# ML estimates for known or invented materials (not calculations)

We ran ML-GGA-PBEsol on a (010)-oriented surface of PdPt2P (Cmcm) and found that its work function Φ is 5.31 eV.
When TlAg4Se3 (P4/mmm) is calculated with ML-HSE, the estimated VBM–CBM gap is 0.00 eV.
When amorphous Te0.6Ge0.2Si0.2O2 is calculated with ML-r²SCAN+rVV10 (remark: a learned potential made the glass), the Young's modulus of elasticity is 50.7 GPa.
When In2PtBrCl2 (I4mm) is calculated with ML-r²SCAN, the bulk modulus B is 25.3 GPa.
We ran ML-r²SCAN on ZrPd2 (I4/mmm) and found that its bulk modulus B is 161 GPa.
When Cd3BeS4 (Pmn21) (at 300 K) is calculated with ML-r²SCAN+rVV10, the κ_lat without phonon-isotope scattering is 5.6 W/m-K.
We ran ML-HSE on CaBi(BF4)F6 (P21/c) and found that its estimated VBM–CBM gap is 5.14 eV.
We ran ML-r²SCAN on PbBi2Ta2O9 (Cmc21) and found that its bulk modulus B is 81 GPa.
When a (100)-oriented surface of Sc2SeO2 (Immm) (from the bulk band edges) is calculated with ML-HSE, the E_vac − E_VBM is 5.59 eV.
We ran ML-r²SCAN with HSE06's shift on amorphous Al2O3-HfO2-SiO2-Y2O3 (18.5 mol% HfO2, 13.4 mol% SiO2 and 6.7 mol% Y2O3, balance Al2O3) (remark: a learned potential made the glass; this method failed a lab check) and found that its estimated optical gap E_opt from Tauc extrapolation is 6.00 eV.
We ran ML-r²SCAN+U on MgNiGe2O6 (C2/c) and found that its electron effective mass m* is 0.36 m0.
We ran ML-r²SCAN on a (100)-oriented surface of BiBO3 (bismuth orthoborate) (Pnma) and found that its surface energy γ is 0.46 J/m^2.
We ran ML-r²SCAN on a crystalline Ti3Ag gate on SiO2 (remark: a learned potential made the glass) and found that its unrelaxed W_sep is 2.70 J/m^2.
When C8H16HgMnN12S8 (I-4) is calculated with ML-r²SCAN+rVV10, the electron effective mass m* is 5.3 m0.
When the InGaN2 (110) [Pmc21] [wurtzite (10-10)]/La2Pd2O5 (100) [P42/m] heterointerface is calculated with ML-r²SCAN+rVV10 with HSE06 band edges, the valence band lineup (InGaN2 measured from La2Pd2O5) is 0.70 eV.
When Ni on Zr's site in Ni2ZrO4 (P-4c2) is calculated with ML-HSE (remark: further charges may be stable), the charge-state transition level (0/−1) referenced to the VBM is 0.71 eV.
We ran ML-r²SCAN+rVV10 on a (10-10)-oriented surface of BaCeN2 (P63/mmc) and found that its E_vac − E_VBM is 2.17 eV.
We ran ML-r²SCAN on CaBeAsF (P4/nmm) and found that its bulk modulus B is 72 GPa.
When amorphous Te70In23Mg7 is calculated with ML-r²SCAN with HSE06's shift (remark: a learned potential made the glass; this method failed a lab check), the estimated optical gap E_opt from Tauc extrapolation is 0.91 eV.
We ran ML-r²SCAN on a neutral S vacancy in GeSb4Te6S (P2/c) (S-rich growth conditions) and found that its formation energy is 1.49 eV.
When Ti2Ni9As (P4/mmm) is calculated with ML-r²SCAN, the bulk modulus B is 210 GPa.
We ran ML-r²SCAN+rVV10 on bilayer Zn3Al2S6 (remark: this method failed a lab check) and found that its work of adhesion (Wad) is 0.392 J/m^2.
We ran ML-r²SCAN+rVV10 on AlTiNS2 (P3m1) and found that its formation energy per atom is -1.46 eV atom⁻¹.
When an YSF (10-10) [P63/mmc]/CsF (100) [Fm-3m] stack is calculated with ML-r²SCAN+rVV10 (remark: this method failed a lab check), the ideal work of separation (W_sep) is 0.35 J/m^2.
When Si on V's site in CuVO3 (R-3) is calculated with an ML model of the study of a defect (r²SCAN, against HSE06's band edges) (remark: further charges may be stable), the defect formation energy at mid-gap under the most favorable growth conditions is 1.58 eV.
When β-In0.5Ga1.5O3/β-In0.25Ga1.75O3 on β-Ga2O3(010) is calculated with an ML model of a dielectric-dependent hybrid + SOC (remark: this method failed a lab check), the valence band lineup (β-In0.5Ga1.5O3 measured from β-In0.25Ga1.75O3) is 0.08 eV.
We ran ML-r²SCAN+rVV10 on C5H13KN2O9P2 (P-1) and found that its hole effective mass is 19.2 m0.
When a (331)-oriented surface of CoIr7 (Fm-3m) is calculated with ML-r²SCAN, the surface energy γ is 2.89 J/m^2.
When NiAl (110) bonded to AlF3 (10−10) (rhombohedral trifluoride structure) is calculated with ML-r²SCAN+rVV10 (remark: this method failed a lab check), the separation work is 0.24 J/m^2.
When CdSr2Nb2O8 (R-3m) is calculated with an ML model of a calculation of effective masses (r²SCAN on HSE06's structure, without spin-orbit coupling), the direction-averaged hole mass is 2.76 m0.
When a (100)-oriented surface of GeS2 (germanium disulfide) (Fd-3m) (from the bulk band edges) is calculated with ML-r²SCAN, the E_vac − E_VBM is 6.39 eV.
We ran ML-r²SCAN on the (001) surface of Ba2CaMoO6 (I4/m) and found that its E_vac − E_VBM is 4.56 eV.